Estimates for ideal, clean interfaces

ML-estimated r2SCAN+rVV10 gives Bi2Te2S (0001) grown on cubic ZrO2 (111) an interfacial work of separation of 0.3 J/m².
ML-estimated r2SCAN+rVV10 predicts that TaAs (101) grown on PbTi3O7 (001) (remark: this method failed a lab check: work of separation) has an interfacial work of separation of 1.2 J/m².
ML-estimated r2SCAN+rVV10 predicts that Ti5Te4 (110) grown on Ta2N (10-10) has an interfacial work of separation of 2.3 J/m².
ML-estimated r2SCAN+rVV10 gives V6C5 (0001) grown on MgCu2 (111) an interfacial work of separation of 4.1 J/m².